This document contains no calculations or measurements, only machine-learned estimates of what each named method would give. Some random noise has been added.

The ML-estimated HSE06 value of the binding energy (neutral pair relative to its separate neutral parts, positive if bound) for S substituting for Ge directly beside one Fe atom in an interstitial position in SiGe is 1.5 eV.
For a system consisting of the first-neighbour pair formed by substitutional B and Li on the Ge sublattice in germanium, the ML-estimated HSE06 binding energy (drop in energy from two distant neutral defects to one neutral pair) is 0.8 eV.
As for an interstitial Mn atom at the interface that Si(111) forms with Rh2Si (Co2Si type) (remark: an idealized interface), the segregation energy (negative when the best interface site is more stable than a site inside the semiconductor) with ML-estimated r2SCAN comes out at about -2.2 eV.
Q: What is the ML-estimated r2SCAN+rVV10 relaxed separation energy per unit area for the Sn(100)/HfGeO4(001) (scheelite structure) boundary decorated with 5.3 atoms of N per square nanometre (remark: this method failed a lab check: a work of adhesion's change between two substrates)? A: 0.50 J/m².
The ML-estimated HSE06 prediction for the pair binding energy of a defect pair in α-Al2O3 with substitutional Mn on the Al site next to substitutional vanadium on the Al site (remark: all defects neutral) is 2.0 eV.
When Mo(110) deposited over 5.9 atoms/nm² of N on tetragonal zirconia-type ZrO2(101) (remark: this method failed a lab check: a work of adhesion's change between two substrates) is treated with ML-estimated r2SCAN+rVV10, the relaxed adhesion energy (work per area to split the interface, minimized over which surface keeps the impurity) is about 1.33 J/m2.
The entry for wurtzite GaN with the Fe_Ga substitutional defect sitting right next to an extra Fe atom between lattice sites (remark: all defects neutral) records the ML-estimated HSE06 binding energy as 1.3 eV.
If ML-estimated HSE06 is used for W occupying one La site next to the Br-on-O substitution in La2O3 (P-3m1), the resulting association energy (energy released on pairing, with all species neutral) is 0.44 eV.
Modelling the interface between TiN(001) and zinc blende-type SiC(110) containing 6.5e14 atoms/cm² of Al (remark: not checked against measurements) with ML-estimated r2SCAN, one finds that the interfacial work of separation is 0.92 J/m².
ML-estimated r2SCAN relaxed work of adhesion for Sb(0001) deposited over P impurities at 9.9e14 cm⁻² on baddeleyite-type HfO2(-111) (remark: not checked against measurements): 0.34 J/m².
For the pair dissociation energy (energy needed to split the neutral pair into isolated neutral defects) of Sc on the Al sublattice and vanadium on the La sublattice on neighbouring sites in LaAlO3, ML-estimated HSE06 yields 0.8 eV.
The short answer is that the ML-estimated HSE06 binding energy (separated minus paired, all defects neutral) for an interstitial Ti atom and one O atom in an interstitial position side by side in crystalline InGaZnO4, with Ga and Zn ordered in rows is about 4.59 eV.
Entry for the first-neighbour pair formed by Fe substituting for Mg and Be occupying one Mg site in MgO: ML-estimated HSE06 neutral binding energy (referenced to the two isolated neutral defects, positive if pairing is favoured) = 1.1 eV.
The ML-estimated HSE06 result for the binding energy (energy released when two neutral defects form a neutral pair) of the Mo interstitial directly beside the Cu_i defect in GaAs is 0.5 eV.
The ML-estimated r2SCAN+rVV10 value of the relaxed work of separation (impurity left on the energetically preferred surface) for the In(101)/Al-ended aluminium diboride-type AlB2(0001) stack with 2.9e14 atoms/cm² of F between the layers (remark: this method has passed no lab check, and failed one on pairs that react) is 0.54 J/m2.
The ML-estimated HSE06 functional places the neutral binding energy (referenced to the two isolated neutral defects, positive if pairing is favoured) for a pair of adjacent defects in bulk 2H-WS2 comprising one S atom in an interstitial position and substitutional Ta on the W site at 0.54 eV.
Within ML-estimated HSE06, the pairwise binding energy for a single Zn interstitial and an interstitial Zr atom side by side in SiGe (F-43m) (remark: all defects neutral) comes to 0.7 eV.
